# Approximate values from a learned model for materials that may not exist (not simulated directly)

ML-r2SCAN+rVV10 run on cubic MgPd(111)/trigonal zirconium ditelluride (0001) interface (remark: this method failed a lab check) finished: work of separation = 1.13 J/m²
ML-r2SCAN+rVV10 run on Si0.61B0.34Al0.05O1.381N0.283 glass (remark: a learned potential made the glass) finished: density = 2.20 g/cm³
ML-DFT (r2SCAN) run on TiCuAs2 [P-3m1] finished: bulk modulus = 114 GPa
ML-r2SCAN+rVV10 run on tetragonal CaMg2Sn2 [I422] finished: estimated band gap = 0.00 eV